Surrogate-model predictions

Task: estimate the estimated r2SCAN+rVV10 result for I4/mmm BaO2 (001) grown on R-3 La4Ti3O12 (10-14).
Answer: work of separation 0.75 J/m²

Q: What does estimated r2SCAN+rVV10 give for I4/mmm NbGa3 (101) grown on Fm-3m NdSb (100)?
A: The work of separation is 1.52 J/m².